{"compound": "Zr2Zn3PtRh3", "space_group": "C2/m", "method": "ML-r²SCAN", "universal anisotropy index": 1.15}
{"compound": "La3Mg4In2", "space_group": "C2/m, monoclinic", "method": "ML-r²SCAN", "universal anisotropy index": 0.89}
{"compound": "Fe2As3P", "space_group": "Pm", "method": "ML-r²SCAN", "universal anisotropy index": 0.52}
{"compound": "CH8ScLiN2O", "space_group": "C2/c, monoclinic", "method": "ML-r2SCAN+rVV10", "universal anisotropy index": 2.13}
{"compound": "Ge2WF8", "space_group": "P-1, triclinic", "method": "ML-r2SCAN+U+rVV10", "universal anisotropy index": 3.5}
{"compound": "C6H6NaCl2N2O", "space_group": "Pc", "method": "ML-r2SCAN+rVV10", "universal anisotropy index": 2.11}
{"compound": "WCrRu2", "space_group": "Pmm2", "method": "ML-r²SCAN", "universal anisotropy index": 0.179}
{"compound": "Y4Fe3Co14Pd5", "space_group": "P4/mmm, tetragonal", "method": "ML-r²SCAN", "universal anisotropy index": 0.65}
{"compound": "Al2Mg2O7", "space_group": "I41/a, tetragonal", "method": "ML-r2SCAN+U", "universal anisotropy index": 0.72}
{"compound": "Mn2CuGe", "space_group": "P2/c, monoclinic", "method": "ML-r²SCAN", "universal anisotropy index": 1.02}
{"compound": "Si5W4Rh", "space_group": "P4/mmm", "method": "ML-r²SCAN", "universal anisotropy index": 0.45}
{"compound": "La2Ga6Al", "space_group": "P-3m1, trigonal", "method": "ML-r²SCAN", "universal anisotropy index": 0.220}
{"compound": "Ca2AsO", "space_group": "P3m1", "method": "ML-r2SCAN+rVV10", "universal anisotropy index": 0.48}
{"compound": "ZrTe7Ru8O32", "space_group": "C2, monoclinic", "method": "ML-r2SCAN+U+rVV10", "universal anisotropy index": 0.72}
{"compound": "BaLaIn4", "space_group": "F-43m, cubic", "method": "ML-r²SCAN", "universal anisotropy index": 0.075}
{"compound": "La2CF2", "space_group": "P-3m1", "method": "ML-r²SCAN", "universal anisotropy index": 0.175}
{"compound": "Co4Y3Ta", "space_group": "P4/mmm, tetragonal", "method": "ML-r²SCAN", "universal anisotropy index": 0.063}
{"compound": "Zr3VSe8", "space_group": "R-3m, rhombohedral", "method": "ML-r2SCAN+rVV10", "universal anisotropy index": 7.8}
{"compound": "La9Y3Tm3AlTe24", "space_group": "P3m1, trigonal", "method": "ML-r2SCAN+rVV10", "universal anisotropy index": 0.44}
{"compound": "Zr3Co3Ga", "space_group": "Cmcm, orthorhombic", "method": "ML-r²SCAN", "universal anisotropy index": 0.76}
{"compound": "CsTlTe2Se4", "space_group": "P-1, triclinic", "method": "ML-r2SCAN+rVV10", "universal anisotropy index": 1.77}
{"compound": "Ra4FeV3O12", "space_group": "I4/mmm", "method": "ML-r2SCAN+U", "universal anisotropy index": 0.29}
{"compound": "DyAl4ZnCoRh", "space_group": "Imma, orthorhombic", "method": "ML-r²SCAN", "universal anisotropy index": 0.203}
{"compound": "Mg13In3Ni6Sn4Pd12", "space_group": "P63/mmc, hexagonal", "method": "ML-r²SCAN", "universal anisotropy index": 0.204}